Estimated by a model fitted to DFT

compound	symmetry	case	theory	result
InGaZnO4	P2/m	Ti on Zn's site next to Zr on Ga's site, an ordered alloy	estimated HSE	binding energy (energy cost of separating the pair) for Fermi energy at the valence band edge -0.46 eV
diamond cubic Si	Fd-3m	interstitial Mn next to interstitial Mn	ML-HSE	binding energy (energy cost of separating the pair) for Fermi energy at the conduction band edge 1.13 eV
theta-Al2O3	C2/m	interstitial C next to interstitial Cu	surrogate HSE	binding energy (energy cost of separating the pair) for (C<sub>i</sub>-Cu<sub>i</sub>) (q = +2) from C<sub>i</sub> (q = +1) + Cu<sub>i</sub> (q = +1) -0.06 eV
wurtzite GaN	P63mc	Hf on Ga's site next to a vacancy of N	estimated HSE	binding energy (energy cost of separating the pair) for (Hf<sub>Ga</sub>-V<sub>N</sub>) (q = +2) from Hf<sub>Ga</sub> (q = +1) + V<sub>N</sub> (q = +1) -0.57 eV
AlN	-	Fe incorporated on the Al sublattice complexed with Ca incorporated on the Al sublattice	estimated HSE	binding energy (energy cost of separating the pair) for (Ca<sub>Al</sub>-Fe<sub>Al</sub>) (q = +1) from Ca<sub>Al</sub> (q = +1) + Fe<sub>Al</sub> (q = 0) 0.44 eV
hexagonal La<sub>2</sub>O<sub>3</sub>	-	Sb incorporated on the La sublattice complexed with Ge incorporated on the La sublattice	ML-predicted HSE	binding energy (energy cost of separating the pair) for (Ge<sub>La</sub>-Sb<sub>La</sub>) (q = -1) from Ge<sub>La</sub> (q = -1) + Sb<sub>La</sub> (q = 0) 0.5 eV
monoclinic HfO<sub>2</sub>	-	interstitial Cu complexed with W incorporated on the Hf sublattice	estimated HSE	binding energy (energy cost of separating the pair) for (W<sub>Hf</sub>-Cu<sub>i</sub>) (q = +4) from W<sub>Hf</sub> (q = +2) + Cu<sub>i</sub> (q = +2) -0.71 eV
beta-SiC	-	Zn incorporated on the Si sublattice complexed with O incorporated on the Si sublattice	estimated HSE	binding energy (energy cost of separating the pair) for Fermi energy at the valence band edge 1.14 eV
bixbyite In2O3	Ia-3	Ag on In's site next to Zr on In's site	surrogate HSE	binding energy (energy cost of separating the pair) for (Ag<sub>In</sub>-Zr<sub>In</sub>) (q = +1) from Ag<sub>In</sub> (q = 0) + Zr<sub>In</sub> (q = +1) 0.22 eV
rutile TiO<sub>2</sub>	P4<sub>2</sub>/mnm	Mn incorporated on the Ti sublattice complexed with La incorporated on the Ti sublattice	ML-predicted HSE	binding energy (energy cost of separating the pair) for (La<sub>Ti</sub>-Mn<sub>Ti</sub>) (q = +1) from La<sub>Ti</sub> (q = 0) + Mn<sub>Ti</sub> (q = +1) 0.26 eV
beta-Ga<sub>2</sub>O<sub>3</sub>	C2/m	O self-interstitial complexed with Te incorporated on the O sublattice	ML-HSE	binding energy (energy cost of separating the pair) for (Te<sub>O</sub>-O<sub>i</sub>) (q = 0) from Te<sub>O</sub> (q = 0) + O<sub>i</sub> (q = 0) 0.62 eV
ZnO	-	Cl incorporated on the O sublattice complexed with Ca incorporated on the Zn sublattice	surrogate HSE	binding energy (energy cost of separating the pair) for neutral pair from neutral constituents -0.08 eV
α-quartz SiO<sub>2</sub>	-	Se incorporated on the O sublattice complexed with S incorporated on the O sublattice	estimated HSE	binding energy (energy cost of separating the pair) for (S<sub>O</sub>-Se<sub>O</sub>) (q = 0) from S<sub>O</sub> (q = 0) + Se<sub>O</sub> (q = 0) 0.14 eV